Machine-learning estimates, not calculations

Fe in place of one Ti atom next to a Mg_Ti substitution in tetragonal SrTiO3 was studied in ML-estimated HSE06, where its binding energy at E_F = the conduction band's bottom equals -0.29 eV. A complex of Re substituting for Al and Si on the Al site in sapphire (Al2O3) was studied in ML-HSE06, where its binding energy for Re_Al(+1) + Si_Al(+1) → Re_Al–Si_Al(+2) equals -0.29 eV.